crystal, space group, functional, energy separation between the two highest valence bands [eV]
CsSn2O4(IO3)3, Ima2, ML-DFT (r2SCAN), 0.01
Np2InTe4Br5Cl4, P31m, ML-r2SCAN+rVV10, 0.01
Sm2Cr2Co3PO15, C2/c, ML-r2SCAN+U, 0.00
Ba5Cr3Bi2O19, P3, ML-DFT (r2SCAN), 0.01
RhGeTe, P21/c, ML-DFT (r2SCAN), 0.21
Na3Co(CN)6, R-3, ML-DFT (r2SCAN), 0.00
Ba7SnN6, Pbcn, ML-DFT (r2SCAN), 0.00
Cu25Bi3O18, P-3, ML-DFT (r2SCAN), 0.00